Estimates for ideal, clean interfaces

surrogate r2SCAN+rVV10 run on Nb3Pt(110) (Pm-3n) grown on sodium iodide (110) (Fm-3m) (remark: this method failed a lab check: work of separation) finished: work of separation = 0.93 J/m²
surrogate r2SCAN+rVV10 run on Fd-3m Ge(110) on P-4m2 Ga2AsP(112) [zincblende (110)] finished: work of separation = 2.2 J/m²
surrogate r2SCAN+rVV10 run on Pt2Si3(0001) (P63/mmc) grown on chrome carbide (001) (Pnma) finished: work of separation = 3.79 J/m²
surrogate r2SCAN+rVV10 run on carbon(0001) (P63/mmc) grown on zinc oxide (10-10) (P63mc) (remark: this method failed a lab check: work of separation) finished: work of separation = 0.38 J/m²
surrogate r2SCAN+rVV10 run on Nb2B3(010) (Cmcm) grown on magnesium silicon nitride (100) (Pna21) (remark: this method failed a lab check: work of separation) finished: work of separation = 2.55 J/m²
surrogate r2SCAN+rVV10 run on film of lanthanum(111) on rhenium diboride (10−10) (rhenium diboride type) (remark: this method has passed no lab check, and failed one on pairs that react) finished: work of separation = 3.54 J/m²
surrogate r2SCAN+rVV10 run on Pm-3m YZn(100) on Pnma BaI2(101) (remark: this method failed a lab check: work of separation) finished: work of separation = 0.65 J/m²
surrogate r2SCAN+rVV10 run on titanium aluminide (101) (P4/mmm) grown on lanthanum aluminate (11-20) (R-3c) (remark: this method failed a lab check: work of separation) finished: work of separation = 1.78 J/m²
surrogate r2SCAN+rVV10 run on lanthanum(0001) (P63/mmc) grown on ruthenium diphosphide (010) (Pnnm) (remark: this method failed a lab check: work of separation) finished: work of separation = 2.78 J/m²
surrogate r2SCAN+rVV10 run on ThRh3(100) (Pm-3m) grown on cobalt(10-10) (P63/mmc) finished: work of separation = 4.04 J/m²
surrogate r2SCAN+rVV10 run on I4/mcm Hf2Si(211) on Pm-3m ZrRh3(100) finished: work of separation = 5.08 J/m²
surrogate r2SCAN+rVV10 run on Pd(111) on CaTiO3(100) (orthorhombic perovskite structure) (remark: this method failed a lab check: a work of adhesion's change between two substrates) finished: work of separation = 1.08 J/m²
surrogate r2SCAN+rVV10 run on niobium-germanium(111) (Pm-3n) grown on gallium germanium telluride (0001) (R-3m) (remark: this method failed a lab check: work of separation) finished: work of separation = 1.82 J/m²
surrogate r2SCAN+rVV10 run on copper(110) (Fm-3m) grown on dinickel silicide (100) (Pnma) finished: work of separation = 3.97 J/m²
surrogate r2SCAN+rVV10 run on calcium selenide (100) (Fm-3m) grown on praseodymium oxybromide (001) (P4/nmm) finished: work of separation = 0.52 J/m²
surrogate r2SCAN+rVV10 run on Pm-3n V3Si(100) on I41/a ZrGeO4(001) (remark: this method failed a lab check: work of separation) finished: work of separation = 2.59 J/m²
surrogate r2SCAN+rVV10 run on Fd-3m Mg2GeO4(110) on Pna21 BiInO3(100) finished: work of separation = 2.85 J/m²
surrogate r2SCAN+rVV10 run on film of aluminum(001) on V-terminated vanadium diboride (0001) (aluminium diboride type) (remark: this method has passed no lab check, and failed one on pairs that react) finished: work of separation = 4.35 J/m²
surrogate r2SCAN+rVV10 run on Cu3Al(100) (Pmmn) grown on LuMg(111) (Pm-3m) finished: work of separation = 2.54 J/m²
surrogate r2SCAN+rVV10 run on KHoS2(0001) (R-3m) grown on boron arsenide (111)A (F-43m) finished: work of separation = 0.3 J/m²
surrogate r2SCAN+rVV10 run on P-6m2 TaN(10-10) on Pm-3m SrTl(111) finished: work of separation = 1.42 J/m²
surrogate r2SCAN+rVV10 run on tantalum(110) (Im-3m) grown on sodium fluoride (100) (Fm-3m) (remark: this method failed a lab check: work of separation) finished: work of separation = 0.48 J/m²
surrogate r2SCAN+rVV10 run on tungsten disilicide (101) (I4/mmm) grown on lithium(100) (Im-3m) finished: work of separation = 2.32 J/m²
surrogate r2SCAN+rVV10 run on Cu6Sn5(110) (C2/c) grown on SrCaSi(001) (Pnma) (remark: this method failed a lab check: work of separation) finished: work of separation = 1.68 J/m²